These calculated values have been blurred a little, so none is exact

compound, space group, case, method, remark, result
monoclinic HfO2, P2_1/c, calcium–copper complex (Ca_Hf–Cu_i), approximate HSE06, -, transition level above valence band (0/-1) 2.7 eV
sapphire (Al2O3), -, carbon–calcium complex (C_Al–Ca_Al), approximate HSE06, -, transition level above valence band (+1/0) 0.74 eV
monoclinic ZrO2, -, silicon–fluorine complex (Si_Zr–F_i), approximate HSE06, the host may rearrange around Si_Zr–F_i(0); Si_Zr–F_i can rearrange into a lower defect, transition level above valence band (0/-1) 1.76 eV